These calculated values have been blurred a little, so none is exact.

What does approximate HSE06 give for the metastable E(-2/-3) - E_VBM of a hydrogen–magnesium defect pair (Hᵢ–Mg_{Hf}) in o-hafnium(IV) oxide (Pca2₁, #29)? about 2.81 eV.
The approximate r²SCAN prediction for the metastable E(+1/0) - E_VBM of an oxygen–zirconium defect pair (Oᵢ–Zr_{Hf}) in monoclinic hafnium(IV) oxide (P2₁/c, #14) is about -0.14 eV.
The metastable E(+1/0) - E_VBM that approximate HSE06 assigns to a lithium–silicon defect pair (Liᵢ–Si_{Hf}) in monoclinic hafnium(IV) oxide is about 4.96 eV.
Modelling a carbon-on-oxygen substitution in monoclinic hafnium(IV) oxide (P2₁/c, #14) with approximate r²SCAN, one finds that the metastable E(+3/+2) - E_VBM is about 2.10 eV.
The approximate HSE06 prediction for the metastable E(+1/0) - E_VBM of Cl on Te's site next to In on Cd's site in zinc-blende CdTe (F-43m) is 0.72 eV.
When a vacancy–magnesium defect pair (V_{O}–Mg_{Hf}) in polar orthorhombic hafnium(IV) oxide (Pca2₁, #29) (remark: the host may rearrange around Mg_Hf–v_O(+2)) is treated with approximate r²SCAN, the metastable E(+2/+1) - E_VBM is 0.73 eV.
The table lists the approximate HSE06 metastable E(-1/-2) - E_VBM for a titanium–strontium defect pair (Ti_{Zr}–Sr_{Zr}) in monoclinic zirconium(IV) oxide as about 1.30 eV.
